Estimates, from a fitted model

ML-estimated electrical resistivity [μΩ·cm]
O1 V2, 54
Ir0.86Re0.14, 8.3
La0.3Lu0.7As, 113
Cu(NiSe)2, 73
Al1 Be1 O1, 25.7
N1 Ni1, 42.0
EuAuLa, 106
Al4 Au1 Ho1 In2, 24.1
Al1 Co2 Tm2 [Immm], 78
EuGa5, 89
Ba1 Ta1 Te3 [P63/mmc], 279
Al2 Pt3 [P63/mmc], 43.6
GdPtSi, 94
CePtIn3.89Zn0.11 [Cmcm], 40.1
SrCoAsO, 198
LaAl1.08Si0.92, 47.4
La6 Mn23, 215
Ti4Sb2O, 325
K1 Sr1, 24.8
Sc0.1Al0.9, 15.0
C5 Hf1 La1 Ti1 V1 Zr1, 101
BiVRh, 266
Al1 Co2 Ni1, 10.0
As4 Co4 Eu1 Rb1, 101